Surrogate-model predictions

[ML-predicted HSE] wurtzite GaN in P63mc, interstitial Li next to interstitial Na: binding energy (positive if they attract) (Li_i(+1) + Na_i(+1) → Li_i–Na_i(+2)) = -0.29 eV
[ML-estimated HSE] rhombohedral lanthanum aluminate in R-3c, #167, copper–manganese defect pair (Cu_Al–Mn_Al): binding energy (positive if they attract) (Fermi level at the conduction band's bottom) = -0.48 eV
[estimated HSE] ordered Hf0.5Zr0.5O2 in Pc, #7, sulfur–nitrogen defect pair (S_O–N_i), atomically ordered alloy: binding energy (positive if they attract) (Fermi level at mid-gap) = 0.41 eV
[ML-estimated HSE] molybdenite (molybdenum disulfide) in P63/mmc, #194, barium–nitrogen defect pair (Ba_Mo–N_S): binding energy (positive if they attract) (Ba_Mo(0) + N_S(-1) → Ba_Mo–N_S(-1)) = 0.96 eV
[ML-estimated HSE] monoclinic HfO2 in P21/c, C on Hf's site next to interstitial F: binding energy (positive if they attract) (C_Hf(-2) + F_i(-1) → C_Hf–F_i(-3)) = 0.51 eV
[ML-HSE] anatase TiO2 in I41/amd, W on Ti's site next to Zn on Ti's site: binding energy (positive if they attract) (Fermi level at the host's own trapped hole's level) = 0.07 eV
[ML-estimated HSE] monoclinic gallium oxide, sodium–potassium defect pair (Na_Ga–K_i): binding energy (positive if they attract) (Na_Ga(0) + K_i(+1) → Na_Ga–K_i(+1)) = 0.66 eV
[ML-HSE] monoclinic ZrO2 in P21/c, Be on Zr's site next to Ti on Zr's site: binding energy (positive if they attract) (Fermi level at the conduction band's bottom) = -0.27 eV
[ML-HSE] 2H-tungsten disulfide in P63/mmc, #194, rhenium–chromium defect pair (Re_W–Cr_i): binding energy (positive if they attract) (Re_W(+1) + Cr_i(+1) → Re_W–Cr_i(+2)) = -0.19 eV
[ML-HSE] wurtzite aluminum nitride, titanium–tungsten defect pair (Ti_Al–W_Al): binding energy (positive if they attract) (Ti_Al(0) + W_Al(0) → Ti_Al–W_Al(0)) = 0.62 eV
[ML-estimated HSE] zinc-blende SiGe in F-43m, F on Si's site next to P on Si's site, an ordered alloy: binding energy (positive if they attract) (F_Si(-1) + P_Si(+1) → F_Si–P_Si(0)) = 0.8 eV
[estimated HSE] 4H-silicon carbide in P63mc, #186, copper–magnesium defect pair (Cu_Si–Mg_Si): binding energy (positive if they attract) (Cu_Si(0) + Mg_Si(0) → Cu_Si–Mg_Si(0)) = 0.43 eV
[ML-estimated HSE] InGaZnO4 (IGZO) in P2/m, #10, tin–titanium defect pair (Sn_Ga–Ti_Zn), atomically ordered alloy: binding energy (positive if they attract) (Sn_Ga(+1) + Ti_Zn(+2) → Sn_Ga–Ti_Zn(+3)) = -0.6 eV
[ML-estimated HSE] germanium-I, carbon–zinc defect pair (C_Ge–Zn_Ge): binding energy (positive if they attract) (C_Ge(0) + Zn_Ge(-2) → C_Ge–Zn_Ge(-2)) = 0.4 eV
[estimated HSE] bixbyite indium oxide, hafnium–chlorine defect pair (Hf_In–Cl_i): binding energy (positive if they attract) (Hf_In(+1) + Cl_i(+1) → Hf_In–Cl_i(+2)) = -0.2 eV
[ML-predicted HSE] diamond cubic silicon in Fd-3m, #227, palladium–cobalt defect pair (Pd_Si–Co_i): binding energy (positive if they attract) (Pd_Si(-1) + Co_i(0) → Pd_Si–Co_i(-1)) = 1.17 eV